Machine-learning estimates, not calculations

Formula & Method & Remark & W$_{sep}$ [J m-2] \\
\hline
Cs$_2$HgO$_2$ (001) [I4/mmm] on MgO (100) [Fm$\bar{3}$m] & ML-estimated r2SCAN+rVV10 & - & 0.2 \\
Nb (100) [Im$\bar{3}$m] on WO$_3$ (001) [P4/nmm] & ML-estimated r2SCAN+rVV10 & this method failed a lab check: work of separation & 2.2 \\
Pm-3m KTaO3(100) on P-4m2 Ga2AsP(001) [zincblende (100)] & ML-estimated r2SCAN+rVV10 & - & 1 \\
Al (110) [Fm$\bar{3}$m] on YGa$_2$ (11$\bar{2}$0) [P6/mmm] & ML-estimated r2SCAN+rVV10 & - & 1.8 \\
Fe$_4$N (110) [Pm$\bar{3}$m] on WC (10$\bar{1}$0) [P$\bar{6}$m2] & ML-estimated r2SCAN+rVV10 & - & 4.9 \\
ScSi (111) [Cmcm] on Tc (10$\bar{1}$1) [P6$_3$/mmc] & ML-estimated r2SCAN+rVV10 & - & 4.6 \\
AlB$_2$ (10$\bar{1}$2) [P6/mmm] on NiSi (111) [Pnma] & ML-estimated r2SCAN+rVV10 & - & 3.2 \\
VB (010) [Cmcm] on FeGa$_3$ (101) [P4$_2$/mnm] & ML-estimated r2SCAN+rVV10 & this method failed a lab check: work of separation & 4.1 \\
YGe$_3$ (010) [Cmcm] on Ta$_2$GaC (0001) [P6$_3$/mmc] & ML-estimated r2SCAN+rVV10 & - & 4.7 \\
YB$_4$ (100) [P4/mbm] on Ag (110) [Fm$\bar{3}$m] & ML-estimated r2SCAN+rVV10 & - & 2.3 \\
Ir (111) [Fm$\bar{3}$m] on TiH$_2$ (101) [I4/mmm] & ML-estimated r2SCAN+rVV10 & - & 3.7 \\
SrGa$_4$ (112) [I4/mmm] on ZrTe (10$\bar{1}$0) [P$\bar{6}$m2] & ML-estimated r2SCAN+rVV10 & - & 0.7 \\
Sn (100) [I4$_1$/amd] on Zr$_3$O (0001) [R$\bar{3}$c] & ML-estimated r2SCAN+rVV10 & - & 3.2 \\
TiW (110) [Fd$\bar{3}$m] [bcc (110)] on CdSe (110) [F$\bar{4}$3m] & ML-estimated r2SCAN+rVV10 & this method failed a lab check: work of separation & 2.2 \\
InP (110) [F$\bar{4}$3m] on CsPbF$_3$ (110) [Pm$\bar{3}$m] & ML-estimated r2SCAN+rVV10 & - & 0.5 \\
PdGa (110) [P2$_1$3] on Cu$_2$O (110) [Pn$\bar{3}$m] & ML-estimated r2SCAN+rVV10 & this method failed a lab check: work of separation & 1.9 \\